Compound & Method & Remark & Result \\
\hline
tetragonal GeO$_{2}$(100) with an orthorhombic BaCl$_{2}$(001) overlayer & ML-r2SCAN+rVV10 with HSE06 band edges & - & valence band offset of BaCl$_{2}$ with respect to GeO$_{2}$ 1.27 eV \\
F-43m GaAs(110) on P21/c Bi2O3(10-1) & ML-r2SCAN+rVV10 with HSE06 band edges & - & valence band offset of GaAs with respect to Bi$_{2}$O$_{3}$ 1.56 eV \\
cubic InP(110) with a tetragonal Na$_{2}$HgO$_{2}$(001) overlayer, lattice match 3 & ML-r2SCAN+rVV10 with HSE06 band edges & - & valence band offset of Na$_{2}$HgO$_{2}$ with respect to InP -0.31 eV \\
tetragonal Bi$_{2}$OS$_{2}$(001) with a cubic BP(110) overlayer & ML-r2SCAN+rVV10 with HSE06 band edges & - & valence band offset of BP with respect to Bi$_{2}$OS$_{2}$ 0.44 eV \\
orthorhombic KNbO$_{3}$(100) with a cubic CeO$_{2}$(111) overlayer, lattice match 3 & ML-r2SCAN+rVV10 with HSE06 band edges & - & valence band offset of CeO$_{2}$ with respect to KNbO$_{3}$ -0.15 eV \\
A-type Nd$_{2}$O$_{3}$(01-11) with a tetragonal AgGaSe$_{2}$(101) overlayer & ML-r2SCAN+rVV10 with HSE06 band edges & 4f levels left out & valence band offset of AgGaSe$_{2}$ with respect to Nd$_{2}$O$_{3}$ 1.54 eV \\
monoclinic TaON(100) with a cubic InSb(110) overlayer & ML-r2SCAN+rVV10 with HSE06 band edges & - & valence band offset of InSb with respect to TaON 2.57 eV \\
cubic CdTe(111)B with a hexagonal MoS$_{2}$(0001) overlayer, lattice match 2 & ML-r2SCAN+rVV10 with HSE06 band edges & - & valence band offset of MoS$_{2}$ with respect to CdTe -0.65 eV \\
I41/amd ThSiO4(110) on P213 FeSi(100) & ML-r2SCAN+rVV10 with HSE06 band edges & - & valence band offset of ThSiO$_{4}$ with respect to FeSi -3.79 eV \\
γ-Li$_{3}$PO$_{4}$(101) with an orthorhombic Ag$_{3}$PS$_{4}$(100) overlayer & ML-r2SCAN+rVV10 with HSE06 band edges & - & valence band offset of Ag$_{3}$PS$_{4}$ with respect to Li$_{3}$PO$_{4}$ 2.15 eV \\
α-Nd$_{2}$S$_{3}$(101) with a hexagonal SrTa$_{4}$O$_{11}$(11-20) overlayer, lattice match 2 & ML-r2SCAN+rVV10 with HSE06 band edges & 4f levels left out & valence band offset of SrTa$_{4}$O$_{11}$ with respect to Nd$_{2}$S$_{3}$ -2.53 eV \\
P6322 BaAl2O4(0001) on Pnma CaH2(001), fit 2 & ML-r2SCAN+rVV10 with HSE06 band edges & - & valence band offset of BaAl$_{2}$O$_{4}$ with respect to CaH$_{2}$ -1.80 eV \\
perovskite CaSnO$_{3}$(010) with a cubic PbSe(110) overlayer & ML-r2SCAN+rVV10 with HSE06 band edges & - & valence band offset of PbSe with respect to CaSnO$_{3}$ 2.92 eV \\
F-43m GaSb(110) on I-42d CuGaS2(101), fit 2 & ML-r2SCAN+rVV10 with HSE06 band edges & - & valence band offset of GaSb with respect to CuGaS$_{2}$ 0.99 eV \\
cubic RbCaF$_{3}$(100) with a cubic InP(110) overlayer & ML-r2SCAN+rVV10 with HSE06 band edges & - & valence band offset of InP with respect to RbCaF$_{3}$ 4.37 eV \\
Pnma CaZrO3(100) on Fd-3m Si(110) & ML-r2SCAN+rVV10 with HSE06 band edges & - & valence band offset of CaZrO$_{3}$ with respect to Si -4.03 eV \\